{"compound": "cubic Co2FeGa(100) on orthorhombic CuSbS2(001)", "method": "ML-r2SCAN+rVV10 with HSE06 band edges", "remark": "this method failed a lab check", "Schottky barrier height for electrons [eV]": 0.67}
{"compound": "hexagonal YRh6Ag3Si", "space_group": "P-6m2, #187", "method": "ML-r²SCAN", "predicted bandgap [eV]": 0.00}
{"compound": "orthorhombic AgZnGaS3 (001) surface", "space_group": "C2221, #20", "method": "ML-RPBE", "energy of nitrogen adsorption with the revised Perdew–Burke–Ernzerhof (RPBE) functional [eV]": 2.45}
{"compound": "SiO2(100) (P43212)/hexagonal BaNiO3(10-10) heterointerface", "method": "ML-r2SCAN+rVV10 with HSE06 band edges", "valence-band edge of the film above that of the substrate [eV]": -0.69}
{"compound": "cubic CoRh2O4 (cobalt rhodium oxide)", "space_group": "P213, #198", "system": "neutral vacancy on the oxygen sublattice (V_O), in the oxygen-rich limit", "method": "ML-r²SCAN", "energy of formation [eV]": 3.32}
{"compound": "crystalline Zr3WC4 on amorphous Al2O3", "method": "ML-r²SCAN", "remark": "a learned potential made the glass", "unrelaxed work of separation [J/m^2]": 1.38}
{"compound": "triclinic ordered Ga0.5Al0.5P", "space_group": "P-1, #2", "system": "Al/Ga site exchange, charge: 0", "method": "ML-r²SCAN", "formation energy of a close antisite pair [eV]": -0.03}
{"compound": "rhombohedral Sb (elemental antimony)", "space_group": "R-3m, #166", "system": "titanium dissolved at low concentration", "method": "ML-r2SCAN+rVV10", "heat of solution with respect to the pure elemental solute [eV]": 0.70}
{"compound": "trigonal Ba2LiHfAgS5", "space_group": "P-3, #147", "system": "T = 300 K", "method": "ML-r²SCAN", "lattice thermal conductivity without isotope scattering [W/mK]": 1.01}
{"compound": "monoclinic Th2BS3 (001) surface", "space_group": "C2/m, #12", "method": "ML-r2SCAN+D4", "work function [eV]": 4.18}
{"compound": "W(110)/KCl(110)", "method": "ML-r2SCAN+rVV10", "remark": "this method failed a lab check", "interfacial cleavage energy [J/m^2]": 0.54}
{"compound": "LiCr4N5", "space_group": "C2/m", "system": "(100) surface", "method": "ML-r²SCAN", "work function [eV]": 4.12}
{"compound": "bilayer CrTe3", "method": "ML-r2SCAN+rVV10", "remark": "this method failed a lab check", "reversible work of separation per unit interface area [J/m^2]": 0.417}
{"compound": "junction between InGaAs (In content 56.25%) and In0.25Al0.75As0.4375Sb0.5625 (substrate: GaSb(001))", "method": "ML-HSE06 + SOC", "remark": "this method failed a lab check", "conduction-band edge of the second layer above that of the first layer [eV]": 1.15}
{"compound": "tetragonal ZnBe4Te5", "space_group": "I-4m2, #119", "method": "ML-r2SCAN+rVV10", "predicted bandgap [eV]": 2.14}
{"compound": "amorphous titanium silicon oxynitride (Si/(Ti+Si) = 0.32, N/(N+O) = 0.4)", "method": "ML-r²SCAN", "remark": "a learned potential made the glass", "predicted Eg including tail states [eV]": 1.92}
{"compound": "Na2LiLaF6", "space_group": "Fm-3m", "system": "(111) surface", "method": "ML-r²SCAN", "ionization energy [eV]": 7.64}
{"compound": "amorphous Ge16Si10Te74", "method": "ML-r2SCAN+D3", "remark": "a learned potential made the glass", "energy of formation (E_form) [eV/atom]": 0.06}
{"compound": "bilayer GaOCl", "method": "ML-r2SCAN+rVV10", "remark": "this method failed a lab check", "reversible work of separation per unit interface area [J/m^2]": 0.213}
{"compound": "Cs5SiAs5Se27", "space_group": "P1", "method": "ML-r²SCAN", "r2SCAN-calculated ε_inf": 5.48}
{"compound": "monoclinic YSiGeBiO7", "space_group": "P21, #4", "system": "native germanium interstitial (Ge_i)", "method": "ML-r2SCAN with HSE06 band edges", "remark": "further charges may be stable", "ε(+1/0) − Ev [eV]": 3.20}
{"compound": "orthorhombic BiAsO3 (120) surface", "space_group": "Pna21, #33", "method": "ML-r²SCAN", "OH adsorption energy (r2SCAN) [eV]": 1.16}
{"compound": "tetragonal MoO2(100) on cubic Li3Sb(110)", "method": "ML-r2SCAN+rVV10 with HSE06 band edges", "remark": "this method failed a lab check", "Schottky barrier height for electrons [eV]": 1.08}
{"compound": "junction between Al0.5Ga0.5As0.9375P0.0625 and ZnSeTe (Te content 25%) (substrate: In0.175Ga0.825As(001))", "method": "ML-HSE06 + SOC", "remark": "this method failed a lab check", "valence-band edge of the first layer above that of the second layer [eV]": 0.30}